Estimates, from a fitted model

Columns: ML-estimated volume per atom [Å³/atom]; ML-estimated highest phonon frequency [cm⁻¹]
SnInYb = 26.9 160
Bi₁₅Gd₂SrK₇O₃₀ = 18.18 640
CsW3Cl9 = 25.2 390
LiAl₀.₄₇Fe₀.₅₃Si₂O₆ = 11.17 1100
Ba₃Sb₆H₁₆S₂₀ = 19.94 1700
KZnSiO3F = 14.45 1000
Nd₂P = 26.4 230
GaSrF₅ = 13.52 610
Ba5Er2SiAl2O13 = 15.41 900
Li9S3N5O6 = 11.17 1400
V3As3Cu4C3O13 = 12.93 1400
SiSb₂Pt = 22.4 340
Mn₆Ga₂₁Li₁₃ = 15.65 370
CrAgK₂F₆ = 15.26 570
AuSBr = 26.0 420
YAs₂Pt₂ = 17.97 260